terbium nitride [Fm3̄m] was studied in ML-r²SCAN+rVV10, where its average LTC at 300 K excluding isotope scattering, from r2SCAN Boltzmann transport calculations equals 18.5 W/mK.
Within ML-r2SCAN meta-GGA, NaBaAsSe3 [P-3] (at 300 K) is found to have an isotopically pure lattice thermal conductivity of 0.54 W/mK.
RhMoPO₆ [P312] (T = 300 K) was studied in ML-r²SCAN+U, where its isotopically pure lattice thermal conductivity equals 19.0 W/mK.
Cu₂MnGeSe₂S₂ [C2] (T = 300 K) was studied in ML-r2SCAN meta-GGA, where its isotopically pure lattice thermal conductivity equals 4.5 W/mK.
Ca₂ZrSnO₆ [R3] (temperature: 300) was studied in ML-r2SCAN meta-GGA, where its average LTC at 300 K excluding isotope scattering, from r2SCAN Boltzmann transport calculations equals 7.7 W/mK.
AgZnHgSiSe₄ [I4̄] was studied in ML-r2SCAN meta-GGA, where its average LTC at 300 K excluding isotope scattering, from r2SCAN Boltzmann transport calculations equals 0.56 W/mK.
Within ML-r2SCAN meta-GGA, Mg4Zn4TeS7 [P-4m2] (temperature: 300) is found to have an average LTC at 300 K excluding isotope scattering, from r2SCAN Boltzmann transport calculations of 11.4 W/mK.
Within ML-r2SCAN meta-GGA, ordered Sc₀.₅In₀.₅N [Fmm2] (T = 300 K) is found to have an isotopically pure lattice thermal conductivity of 28.3 W/mK.
Within ML-r²SCAN+U, Mg₆O₇ [P1̄] (T = 300 K) is found to have an isotopically pure lattice thermal conductivity of 13.4 W/mK.
Within ML-r²SCAN+rVV10, Bi3SbS6 [R-3m] is found to have an average LTC at 300 K excluding isotope scattering, from r2SCAN Boltzmann transport calculations of 1.49 W/mK.
Mn8Zn4Pd3O15 [I-4] (at 300 K) was studied in ML-r²SCAN+rVV10, where its isotopically pure lattice thermal conductivity equals 8.8 W/mK.
Rb₅Zn₂Pb₂F₁₅ [P2] (T = 300 K) was studied in ML-r²SCAN+rVV10, where its isotopically pure lattice thermal conductivity equals 0.74 W/mK.
Within ML-r2SCAN meta-GGA, Y₃BeInS₇ [P312] (T = 300 K) is found to have an isotopically pure lattice thermal conductivity of 1.46 W/mK.
Ba₂Ca₂TiNi₂WO₁₀ [P1̄] (T = 300 K) was studied in ML-r²SCAN+U, where its isotopically pure lattice thermal conductivity equals 2.96 W/mK.
Within ML-r2SCAN meta-GGA, lithium metaarsenite [C2] (T = 300 K) is found to have an isotopically pure lattice thermal conductivity of 3.08 W/mK.
Within ML-r²SCAN+rVV10, Ca₄AsNTe [Cmcm] (temperature: 300) is found to have an average LTC at 300 K excluding isotope scattering, from r2SCAN Boltzmann transport calculations of 2.79 W/mK.
CdZn3O4 [R-3m] (at 300 K) was studied in ML-r2SCAN meta-GGA, where its isotopically pure lattice thermal conductivity equals 5.4 W/mK.
TlYTe₂ [R3̄m] was studied in ML-r²SCAN+D4, where its average LTC at 300 K excluding isotope scattering, from r2SCAN Boltzmann transport calculations equals 1.30 W/mK.
Within ML-r²SCAN+rVV10, ZnSrTe2 [R3m] (temperature: 300) is found to have an average LTC at 300 K excluding isotope scattering, from r2SCAN Boltzmann transport calculations of 2.12 W/mK.
Within ML-r2SCAN meta-GGA, BaAgF₅ [P1̄] (T = 300 K) is found to have an isotopically pure lattice thermal conductivity of 1.11 W/mK.
Within ML-r²SCAN+rVV10, Bi2VSe4 [C2/m] is found to have an average LTC at 300 K excluding isotope scattering, from r2SCAN Boltzmann transport calculations of 1.70 W/mK.
Within ML-r2SCAN meta-GGA, Mg₂HgZnS₄ [Pmn2₁] (T = 300 K) is found to have an isotopically pure lattice thermal conductivity of 3.5 W/mK.
La2Mn2Se5 [Ima2] was studied in ML-r²SCAN+rVV10, where its average LTC at 300 K excluding isotope scattering, from r2SCAN Boltzmann transport calculations equals 0.88 W/mK.
Sr₆N₃I₂Br [P3̄m1] was studied in ML-r2SCAN meta-GGA, where its average LTC at 300 K excluding isotope scattering, from r2SCAN Boltzmann transport calculations equals 2.66 W/mK.
Within ML-r2SCAN meta-GGA, InV₂O₆ [P2₁/m] (T = 300 K) is found to have an isotopically pure lattice thermal conductivity of 3.9 W/mK.
Within ML-r2SCAN meta-GGA, SrYSi4N7 [P63mc] is found to have an average LTC at 300 K excluding isotope scattering, from r2SCAN Boltzmann transport calculations of 8.6 W/mK.
Be₂Ge₂As₃P [C2] (temperature: 300) was studied in ML-r2SCAN meta-GGA, where its average LTC at 300 K excluding isotope scattering, from r2SCAN Boltzmann transport calculations equals 49 W/mK.
Within ML-r²SCAN+rVV10, NbRhS4 [Cmme] (at 300 K) is found to have an isotopically pure lattice thermal conductivity of 25.8 W/mK.
RhAsSe [P2₁3] (T = 300 K) was studied in ML-r2SCAN meta-GGA, where its isotopically pure lattice thermal conductivity equals 25.0 W/mK.
CaAl₂Ge₂O₈ [P2₁/c] was studied in ML-r2SCAN meta-GGA, where its average LTC at 300 K excluding isotope scattering, from r2SCAN Boltzmann transport calculations equals 4.5 W/mK.
KNbO3 [Pm-3m] (temperature: 300) was studied in ML-r2SCAN meta-GGA, where its average LTC at 300 K excluding isotope scattering, from r2SCAN Boltzmann transport calculations equals 6.8 W/mK.
RbGaCr₂O₈ [C2/m] (temperature: 300) was studied in ML-r2SCAN meta-GGA, where its average LTC at 300 K excluding isotope scattering, from r2SCAN Boltzmann transport calculations equals 1.38 W/mK.